Task: estimate the ML-r2SCAN result for InGa2N3 (Cmc21).
Answer: electronic polarizability 11.5 Å³ per formula unit

Task: estimate the ML-r2SCAN and r2SCAN+rVV10 result for Sn2Cl2S6 (P21/c).
Answer: electronic polarizability 20.6 Å³ per formula unit

Task: estimate the ML-HSE06 result for SrY3VO8 (Cmcm).
Answer: electronic polarizability 20.7 Å³ per formula unit

Task: estimate the ML-r2SCAN and r2SCAN+rVV10 result for In2Te2Se (R3m).
Answer: electronic polarizability 29.1 Å³ per formula unit

Q: What does ML-r2SCAN and r2SCAN+rVV10 give for KSmGeSe4 (P21)?
A: The electronic polarizability is 28.1 Å³ per formula unit.

Task: estimate the ML-HSE06 result for Ca4Hf2Os2O13 (P21/c).
Answer: electronic polarizability 33.0 Å³ per formula unit

Task: estimate the ML-HSE06 result for Y2Mo3O12 (I-4m2).
Answer: electronic polarizability 29.0 Å³ per formula unit

Q: What does ML-HSE06 give for AlPd2PbS5 (P-4m2)?
A: The electronic polarizability is 35.6 Å³ per formula unit.